Calculated results with some random noise added

approximate HSE06 run on InP, C–Sn defect pair (C_P–Sn_In) finished: E_bind for EF at midgap (positive means attraction) = 0.74 eV
approximate HSE06 run on sinoite (Si2N2O), C–vacancy defect pair (C_N–V_N) (remark: C_N–v_N can rearrange into a lower defect; v_N(0) can rearrange into a lower defect; v_N can rearrange into a lower defect) finished: E_bind for (C_N–V_N)′ from C_N′ + V_N^{×} (positive means attraction) = -0.03 eV
approximate HSE06 run on monoclinic HfO2 in P21/c, Y–H defect pair (Y_Hf–H_i) finished: E_bind for EF at the CBM (positive means attraction) = -0.61 eV
approximate HSE06 run on alpha-quartz SiO2 in P3221, C on O's site next to interstitial Li (remark: the host may rearrange around C_O–Li_i(+3); C_O–Li_i(+3) may not be converged) finished: E_bind for (C_O–Li_i)^{•••} from C_O^{••} + Li_i^{•} (positive means attraction) = -1.32 eV
approximate HSE06 run on molybdenite (MoS2) in P63/mmc, W–H defect pair (W_Mo–H_i) finished: E_bind for EF at midgap (positive means attraction) = 0.07 eV
approximate HSE06 run on AlN, Y–Zn defect pair (Y_Al–Zn_Al) finished: E_bind for (Y_Al–Zn_Al)′ from Y_Al^{×} + Zn_Al′ (positive means attraction) = 0.21 eV
approximate HSE06 run on wurtzite GaN in P63mc, Li on Ga's site next to Mg on Ga's site finished: E_bind for (Li_Ga–Mg_Ga)′ from Li_Ga^{×} + Mg_Ga′ (positive means attraction) = -0.07 eV
approximate HSE06 run on bixbyite In2O3 in Ia-3, Zn–H defect pair (Zn_In–H_i) (remark: the host may rearrange around Zn_In(+1)) finished: E_bind for Fermi level at the host's own trapped hole's level (positive means attraction) = 0.04 eV
approximate HSE06 run on CdTe, In–P defect pair (In_Cd–P_Te) (remark: the host may rearrange around P_Te(+1)) finished: E_bind for EF at the VBM (positive means attraction) = 0.53 eV
approximate HSE06 run on rhombohedral LaAlO3 in R-3c, Hf on Al's site next to a vacancy of La (remark: the host may rearrange around Hf_Al–v_La(+2); a lower state of Hf_Al–v_La(+2) may be missing) finished: E_bind for (Hf_Al–V_La)^{••} from Hf_Al^{•} + V_La^{•} (positive means attraction) = 0.94 eV
approximate HSE06 run on 4H-SiC in P63mc, O–O defect pair (O_C–O_C) finished: E_bind for (O_C–O_C)^{×} from O_C^{×} + O_C^{×} (positive means attraction) = 1.21 eV
approximate HSE06 run on monoclinic ZnGaInO4 in P2/m, Li–Zn defect pair (Li_Zn–Zn_Ga), an ordered alloy finished: E_bind for (Li_Zn–Zn_Ga)′′ from Li_Zn′ + Zn_Ga′ (positive means attraction) = -0.04 eV
approximate HSE06 run on zinc-blende GaAs in F-43m, vacancy of As next to a vacancy of Ga (remark: v_As can rearrange into a lower defect; v_Ga can rearrange into a lower defect) finished: E_bind for EF at the CBM (positive means attraction) = 0.42 eV
approximate HSE06 run on Si, Au–Na defect pair (Au_Si–Na_i) finished: E_bind for neutral pair from neutral constituents (positive means attraction) = 1.2 eV
approximate HSE06 run on monoclinic ZrO2, Al–La defect pair (Al_Zr–La_Zr) (remark: the host may rearrange around Al_Zr–La_Zr(0)) finished: E_bind for (Al_Zr–La_Zr)^{×} from Al_Zr^{×} + La_Zr^{×} (positive means attraction) = 2.2 eV
approximate HSE06 run on cuprite (Cu2O), Cl–Cl defect pair (Cl_O–Cl_O) (remark: the host may rearrange around Cl_O(-1)) finished: E_bind for (Cl_O–Cl_O)′′ from Cl_O′ + Cl_O′ (positive means attraction) = 0.7 eV
approximate HSE06 run on ZnTe, P–P defect pair (P_Te–P_Te) finished: E_bind for neutral pair from neutral constituents (positive means attraction) = -0.14 eV
approximate HSE06 run on ZnO, Cu–F defect pair (Cu_Zn–F_O) finished: E_bind for neutral pair from neutral constituents (positive means attraction) = 0.11 eV
approximate HSE06 run on h-BN, C–vacancy defect pair (C_N–V_N) finished: E_bind for (C_N–V_N)^{•} from C_N^{×} + V_N^{•} (positive means attraction) = 0.85 eV
approximate HSE06 run on beta-Ga2O3, oxygen divacancy (V_O–V_O) (remark: v_O–v_O(+4) has rearranged away from the named sites) finished: E_bind for (V_O–V_O)^{••••} from V_O^{••} + V_O^{••} (positive means attraction) = -0.54 eV
approximate HSE06 run on 2H-WS2 in P63/mmc, Cl–vacancy defect pair (Cl_S–V_W) finished: E_bind for EF at midgap (positive means attraction) = 2.29 eV
approximate HSE06 run on hexagonal La2O3 in P-3m1, Al–Ge defect pair (Al_La–Ge_La) finished: E_bind for neutral pair from neutral constituents (positive means attraction) = 0.46 eV
approximate HSE06 run on corundum (Al2O3), Ti–Y defect pair (Ti_Al–Y_Al) finished: E_bind for (Ti_Al–Y_Al)^{×} from Ti_Al^{×} + Y_Al^{×} (positive means attraction) = -0.35 eV
approximate HSE06 run on cubic Y2O3 in Ia-3, Al–H defect pair (Al_Y–H_i) finished: E_bind for (Al_Y–H_i)^{•} from Al_Y^{×} + H_i^{•} (positive means attraction) = 0.56 eV
approximate HSE06 run on tetragonal rutile SnO2, Ga–Sb defect pair (Ga_Sn–Sb_Sn) finished: E_bind for (Ga_Sn–Sb_Sn)^{••} from Ga_Sn^{•} + Sb_Sn^{•} (positive means attraction) = -0.18 eV
approximate HSE06 run on Ge, Bi–Si defect pair (Bi_Ge–Si_Ge) finished: E_bind for (Bi_Ge–Si_Ge)^{•} from Bi_Ge^{•} + Si_Ge^{×} (positive means attraction) = 0.11 eV
approximate HSE06 run on zincblende ZnS in F-43m, Na–H defect pair (Na_Zn–H_i) finished: E_bind for (Na_Zn–H_i)^{×} from Na_Zn′ + H_i^{•} (positive means attraction) = 1.06 eV
approximate HSE06 run on antiferrodistortive TiSrO3, La–vacancy defect pair (La_Sr–V_Ti) (remark: sensitive to the host's soft mode; the perfect host can distort, which the reference lacks; the host may rearrange around La_Sr–v_Ti(+1); La_Sr–v_Ti can rearrange into a lower defect; the host may rearrange around v_Ti(0); v_Ti can rearrange into a lower defect) finished: E_bind for (La_Sr–V_Ti)^{•} from La_Sr^{•} + V_Ti^{×} (positive means attraction) = -0.76 eV